Machine-learning estimates, not calculations

[ML-r2SCAN+rVV10] Nb3B2(100)/GaSb(110) interface (remark: this method failed a lab check: work of separation): work of separation W_sep = 2.57 J/m^2
[ML-r2SCAN+rVV10] CuRhO2(10-14)/Bi2O2Se(112) interface: work of separation W_sep = 1.04 J/m^2
[ML-r2SCAN+rVV10] V-terminated 211 MAX-structured V2AlC(0001) with a Cu3Au(111) overlayer (remark: this method has passed no lab check, and failed one on pairs that react): work of separation W_sep = 4.08 J/m^2
[ML-r2SCAN+rVV10] BeTe(111)B/AlAs(111)A interface: work of separation W_sep = 1.95 J/m^2
[ML-r2SCAN+rVV10] ZrRh3(110)/TaMoN(001) interface: work of separation W_sep = 2.81 J/m^2
[ML-r2SCAN+rVV10] ScB12(111)/ZrB12(111) interface: work of separation W_sep = 6.41 J/m^2
[ML-r2SCAN+rVV10] V-terminated A15-structured V3Si(111) with a Pt3Sn(111) overlayer (remark: this method has passed no lab check, and failed one on pairs that react): work of separation W_sep = 4.24 J/m^2
[ML-r2SCAN+rVV10] Pa-3 RuTe2(110) on Fm-3m Na2Te(110): work of separation W_sep = 0.54 J/m^2